Surrogate-model predictions

Compound  Space group  Case  Functional  Remark  Result
silicon-I  -  complex of an interstitial Na atom and an interstitial vanadium atom  ML-DFT-HSE06  shallow levels aren't counted  trap level E_t − E_v (+/2+) 0.57 eV
2H-WSe2  P63/mmc  Nb at a site normally held by W in the first coordination shell of the W_Se substitutional defect  ML-HSE06  -  complex binding energy with E_F at the conduction band's bottom -0.13 eV
GaP  -  As(i) in charge state +1, zinc-blende  surrogate HSE06  -  energy barrier for diffusion (excluding formation) 0.67 eV
β-Si3N4  -  substitutional P on the N sublattice paired with a vacant N site  estimated HSE06  -  binding energy in the neutral charge state 0.96 eV
monoclinic ZrO2  -  first-neighbour pair formed by S at a site normally held by O and Cu at an interstitial site  ML-estimated HSE06  -  complex binding energy, S_O(0) + Cu_i(+2) → S_O–Cu_i(+2) 0.46 eV
HfZrO4  Pc  extra Co atom between lattice sites with a single In atom replacing Hf as its nearest neighbour, an ordered alloy  surrogate HSE06  -  reaction energy gain for In_Hf(-1) + Co_i(+4) → In_Hf–Co_i(+3) 1.08 eV
GaSb  F-43m  W migration by the vacancy mechanism, zinc-blende, on Ga's site, paired with a vacancy of Ga, charge +1  ML-r2SCAN  -  long-range migration barrier 1.85 eV
rutile SnO2  -  one Y atom in place of a host Sn atom directly beside the Li-on-Sn substitution  estimated HSE06  shallow levels aren't counted  ε(-2/-3) referenced to the valence band edge 2.02 eV
wurtzite BeO  -  B atom at an interstitial site in charge state +1  ML-r2SCAN  -  long-range migration barrier 1.23 eV
In2O3  Ia-3  -1 state of As_i, bixbyite  ML-HSE06  -  diffusion barrier 1.56 eV
α-Al2O3  -  W_Al-N_i pair  estimated HSE06  -  binding energy at E_F = the valence band's top -2.43 eV
wurtzite GaN  -  complex of substitutional P on the N sublattice and an O_i interstitial  surrogate HSE06  -  binding energy for P_N(+1) + O_i(+1) + h⁺ → P_N–O_i(+3) 2.08 eV
cubic AlAs  -  Sc at a site normally held by Al adjacent to a single Cd atom replacing Al  estimated HSE06  -  neutral binding energy 0.07 eV
bixbyite Y2O3  -  C substituting for Y next to one Be atom in place of a host Y atom  ML-HSE06  shallow levels aren't counted  +1/0 ionization level above the VBM 1.41 eV
monoclinic HfO2  -  Lu on Hf's site next to Mg on Hf's site  surrogate HSE06  shallow levels aren't counted  -1/-3 level relative to the VBM 1.68 eV
2H-MoS2  P63/mmc  Si occupying one S site next to the C-on-S substitution  estimated HSE06  -  binding energy (positive if they attract) (C_S(0) + Si_S(0) → C_S–Si_S(0)) 1.4 eV